Surrogate-model predictions

Formula	Theory	Remark	Work of separation [J/m²]
YbSi2 (11-20) [P6/mmm]/YSi (001) [Cmcm] interface	ML-estimated r2SCAN+rVV10	-	1.53
P-3m1 ZrTe2(0001) on R-3m RbHoO2(10-11)	ML-estimated r2SCAN+rVV10	this method failed a lab check: work of separation	0.33
Pm-3m RuAl(100) on Fm-3m Au(111)	ML-estimated r2SCAN+rVV10	-	3.37
Mo2C (010) [Pbcn]/TbMg (110) [Pm-3m] interface	ML-estimated r2SCAN+rVV10	-	3.27